Al28.1Si11B4.8O25.2N30.8 glass | ML-r²SCAN+rVV10 (remark: a learned potential made the glass) | formation energy: -2.0 eV/atom